All results below come from a machine-learned surrogate that estimates what the named method would give; none is a calculation or measurement. Some random noise has been added.

The predicted defect-pair binding energy (all species neutral, positive for attraction) for substitutional Sr on the Ga site with the Pd_i defect as its nearest neighbour in GaSb (F-43m), using ML-HSE06, is 1.87 eV.
The neutral-pair binding energy (positive when the pair is more stable than its separate neutral parts) for the Si-on-Ge substitution as a nearest neighbour of the Ag interstitial in quartz-type GeO2, according to ML-HSE06, is 0.8 eV.
In this work, the pair dissociation energy (energy needed to split the neutral pair into isolated neutral defects) for a defect pair in MoS2 (P63/mmc) with an interstitial H atom next to the Cl_S substitutional defect at the ML-HSE06 level is 1.04 eV.
The ML-HSE06 number for the binding energy (cost of moving the two defects far apart, all species neutral) of a vacancy on the O sublattice and a single Mo atom replacing In on neighbouring sites in bixbyite In2O3 is about -0.86 eV.
The ML-HSE06 result for the binding energy (neutral pair relative to its separate neutral parts, positive if bound) of an adsorbed Nb atom and one Fe atom adsorbed on the sheet side by side in monolayer WS2 is 3.2 eV.
Q: What is the ML-HSE06 binding energy (cost of moving the two defects far apart, all species neutral) for hexagonal La2O3 with Mg occupying one La site sitting right next to Ru at a site normally held by La? A: 0.8 eV.
We consider the Pt_i defect and the Mo vacancy side by side in bulk 2H-MoS2 (remark: all defects neutral), for which the ML-HSE06 pair binding energy is about 4.1 eV.
We report the ML-HSE06 binding energy (drop in energy from two distant neutral defects to one neutral pair) for the first-neighbour pair formed by substitutional Cu on the Zn site and an extra vanadium atom between lattice sites in ZnS as 3.7 eV.
[ML-HSE06] The neutral binding energy (referenced to the two isolated neutral defects, positive if pairing is favoured) for θ-Al2O3 containing an interstitial Ag atom and La on the Al sublattice as nearest neighbours is 0.17 eV.
Evaluating the defect-pair binding energy for one vanadium atom in an interstitial position and F occupying one O site side by side in crystalline InGaZnO4, with Ga and Zn ordered in rows (remark: all defects neutral) with ML-HSE06 gives -0.66 eV.
For a system consisting of rutile SnO2 containing Mo at an interstitial site and Fe at an interstitial site as nearest neighbours, the ML-HSE06 binding energy (neutral pair relative to its separate neutral parts, positive if bound) is about 0.3 eV.
Within the ML-HSE06 approximation, the neutral binding energy (referenced to the two isolated neutral defects, positive if pairing is favoured) for bulk hexagonal BN with a single Ta interstitial sitting right next to H at an interstitial site takes the value 2.8 eV.
We consider the C_O substitutional defect and the Mn interstitial in adjacent positions in the Ga2O3 lattice, for which the ML-HSE06 association energy (energy released on pairing, with all species neutral) is about 3.8 eV.
